ML-r2SCAN+rVV10 gives the (001) facet of Al2BiO5 [#8] a surface energy of 1.0 J/m².
ML-r²SCAN predicts that Ca3P2F [#15] has a mean electron mass of 1.3 electron masses.